Machine-learning estimates, not calculations

formula & functional & remark & result \\
\hline
Fm-3m SnF3(110) on Pna21 ZnCl2(010) & ML-predicted r2SCAN+rVV10 & - & work of interfacial separation 0.3 J/m² \\
P4mm BaTiO$_{3}$(210) covered by Pm$\bar{3}$n Mo$_{3}$Ga(110) & ML-predicted r2SCAN+rVV10 & this method failed a lab check: work of separation & work of interfacial separation 2.4 J/m² \\
Ibam SiS$_{2}$(010) covered by I4/mmm HfH$_{2}$(101) & ML-predicted r2SCAN+rVV10 & this method failed a lab check: work of separation & work of interfacial separation 0.4 J/m² \\
P3$_{1}$21 IrGe$_{4}$(10$\bar{1}$1) covered by P6$_{3}$/mmc Dy(0001) & ML-predicted r2SCAN+rVV10 & - & work of interfacial separation 3.1 J/m² \\
Pna2$_{1}$ LiB$_{3}$O$_{5}$(100) covered by I4/mmm TiAl$_{3}$(112) & ML-predicted r2SCAN+rVV10 & this method failed a lab check: work of separation & work of interfacial separation 0.8 J/m² \\
Pna2$_{1}$ ZnGeN$_{2}$(010) covered by I$\bar{4}$ Cu$_{2}$ZnSnS$_{4}$(001) & ML-predicted r2SCAN+rVV10 & - & work of interfacial separation 1.4 J/m² \\
Cmc2$_{1}$ Si$_{2}$N$_{2}$O(100) covered by P4/mmm TiAl(001) & ML-predicted r2SCAN+rVV10 & this method failed a lab check: work of separation & work of interfacial separation 3.8 J/m² \\
P6/mmm ThNi$_{2}$(10$\bar{1}$1) covered by Fd$\bar{3}$m MgCu$_{2}$(111) & ML-predicted r2SCAN+rVV10 & - & work of interfacial separation 2.9 J/m² \\
I4$_{1}$/amd TiO$_{2}$(112) covered by Fd$\bar{3}$m YRh$_{2}$(100) & ML-predicted r2SCAN+rVV10 & this method failed a lab check: work of separation & work of interfacial separation 2.2 J/m² \\
La(001) coating on TaN-terminated TaN(11$\bar{2}$1) (ε-TaN type) & ML-predicted r2SCAN+rVV10 & this method has passed no lab check, and failed one on pairs that react & work of separation (WoS) 2.9 J/m² \\
Cmcm ScGe(111) covered by Pnma NiGe(101) & ML-predicted r2SCAN+rVV10 & - & work of interfacial separation 2.6 J/m² \\
Fm$\bar{3}$m HfN(100) covered by P$\bar{3}$m1 Ag$_{2}$F(10$\bar{1}$0) & ML-predicted r2SCAN+rVV10 & - & work of interfacial separation 2.7 J/m² \\
F$\bar{4}$3m AlAs(111)A covered by P6$_{3}$/mmc CaIn$_{2}$P$_{2}$(0001) & ML-predicted r2SCAN+rVV10 & - & work of interfacial separation 1.2 J/m² \\
Pnna GeAsSe(001) covered by Fm$\bar{3}$m ZrN(100) & ML-predicted r2SCAN+rVV10 & this method failed a lab check: work of separation & work of interfacial separation 1 J/m² \\
I4/mcm CuAl$_{2}$(211) covered by P6$_{3}$/mmc Ru(0001) & ML-predicted r2SCAN+rVV10 & - & work of interfacial separation 4.6 J/m² \\
Pm-3m SrTl(111) on Pn-3m SiC2N4(100) & ML-predicted r2SCAN+rVV10 & this method failed a lab check: work of separation & work of interfacial separation 1.9 J/m² \\
P6$_{3}$/mmc YCuO$_{2}$(11$\bar{2}$0) covered by Pm$\bar{3}$m BaZrO$_{3}$(100) & ML-predicted r2SCAN+rVV10 & - & work of interfacial separation 1.7 J/m² \\
P4/mmm CuAu(001) covered by P4$_{2}$/mnm IrO$_{2}$(110) & ML-predicted r2SCAN+rVV10 & - & work of interfacial separation 2.8 J/m² \\
Pnma CaTiO3(010) on F-43m AlP(110) & ML-predicted r2SCAN+rVV10 & - & work of interfacial separation 0.9 J/m² \\
P2/c YTaO$_{4}$(001) covered by Pnma LaFeO$_{3}$(100) & ML-predicted r2SCAN+rVV10 & - & work of interfacial separation 1.6 J/m² \\
R32 Ni$_{3}$S$_{2}$(01$\bar{1}$2) covered by P6$_{4}$22 TaSi$_{2}$(0001) & ML-predicted r2SCAN+rVV10 & - & work of interfacial separation 3.6 J/m² \\
P63/mmc Cr2AlC(10-10) on P4/nmm BaHfN2(001) & ML-predicted r2SCAN+rVV10 & this method failed a lab check: work of separation & work of interfacial separation 1.1 J/m² \\
I$\bar{4}$2d CuBSe$_{2}$(101) covered by P6$_{3}$/mmc Mg(10$\bar{1}$0) & ML-predicted r2SCAN+rVV10 & this method failed a lab check: work of separation & work of interfacial separation 1.1 J/m² \\
R$\bar{3}$ ZnSnF$_{6}$(01$\bar{1}$2) covered by I4/mcm Mo$_{5}$Ge$_{3}$(101) & ML-predicted r2SCAN+rVV10 & this method failed a lab check: work of separation & work of interfacial separation 1.1 J/m² \\